Output of a DFT surrogate for possibly hypothetical materials.

compound & space group & method & remark & result \\
\hline
TaCr$_2$/AlN(10$\bar{1}$0) & - & ML-r2SCAN with HSE06 band edges & this method failed a lab check & p-type SBH 3.09 eV \\
Pt$_7$V$_{15}$Ti$_2$O$_{48}$ & C2 & ML-DFT-r2SCAN & - & polaronic electron mass 3.37 m_e \\
Sn$_6$Y$_2$Ba$_4$Ge$_5$ & P4/mcc & ML-DFT-r2SCAN & - & smallest intraband plasma frequency 1.99 eV \\
SnYScO$_5$ & P2$_1$/c & ML-DFT-HSE06 & - & bandgap calculated with spin–orbit coupling (SOC) 4.84 eV \\
Mn$_2$PtSc & Pmmn & ML-DFT-r2SCAN & - & inverse volume compressibility 109 GPa \\
Dy(OH)3 & Cc & ML-r2SCAN shifted to the HSE06 gap & - & Abbe no. 60.5 \\
AlBeMgCuS$_4$ & I$\bar{4}$ & ML-DFT-HSE06 & - & estimated direct band gap 3.75 eV \\
Ir$_9$Zn$_2$Y$_3$ & Immm & ML-DFT-r2SCAN & - & ε″ (interband, 1.5 eV) 38.3 \\
SrAl$_2$O$_4$ & Ama2 & ML-DFT-r2SCAN & - & highest LO phonon frequency at Γ 972 cm⁻¹ \\
Au$_9$Zn$_5$Al$_4$Sr$_2$ & Cm & ML-DFT-r2SCAN & - & absorption cross section per unit volume of a small sphere in water from 700 to 1350 nm 3.30 μm²/μm³ \\
Na$_2$PtC$_4$N$_4$ & Pccn & ML-DFT-r2SCAN & - & estimated min. direct gap (incl. SOC) 2.48 eV \\
Sn$_2$Co$_6$V$_5$Sc$_2$Sb$_5$ & I$\bar{4}$m2 & ML-DFT-r2SCAN & - & maximum local moment m$_{max}$ 1.30 μB \\
Li$_{10}$B$_{14}$O$_{25}$Br$_2$ & F23 & ML-DFT-r2SCAN & - & (e$_{31}$,f²/ε)_max 0.28 GPa \\
ZnIr$_2$Mn & P4/mmm & ML-DFT-r2SCAN & - & transverse sound velocity 2.64 km/s \\
Al$_2$CuIr$_2$CrZr$_2$ & P$\bar{4}$m2 & ML-DFT-r2SCAN & - & spin polarisation of the current 30 % \\
RuIr$_7$Co$_{14}$Fe$_3$Cr$_7$ & I4/mmm & ML-DFT-r2SCAN & - & energy change from FM to the most stable non-FM ordering -45 meV per magnetic atom \\
FeLaGeO$_4$ & P2$_1$2$_1$2 & ML-r2SCAN+U shifted to the HSE06 gap & - & RI at 589 nm 2.22 \\
VPdBe2 & P3 & ML-DFT-PBEsol & - & maximum local moment m$_{max}$ 0.69 μB \\
ScHfAl2 & P4/mmm & ML-DFT-r2SCAN & - & ε″ (interband, 0.75 eV) 32.6 \\
AgYOS & R$\bar{3}$m & ML-r2SCAN shifted to the HSE06 gap & - & optical anisotropy Δn (589 nm) 0.041 \\
RhZn$_2$ZrY$_3$ & P$\bar{3}$m1 & ML-DFT-r2SCAN & - & cohesive energy 4.17 eV atom⁻¹ \\
In$_2$Mn$_4$Sr$_3$ & C2/m & ML-DFT-r2SCAN & - & elastic stiffness C66 26.6 GPa \\
Pt$_{15}$Pd$_3$Sn$_5$Ta & Pmma & ML-DFT-r2SCAN & - & formation energy per atom including spin-orbit coupling -0.40 eV atom⁻¹ \\
V$_3$Hg$_2$Sr$_2$KO$_{12}$ & I4$_1$/acd & ML-r2SCAN shifted to the HSE06 gap & - & RI at 589 nm 2.09 \\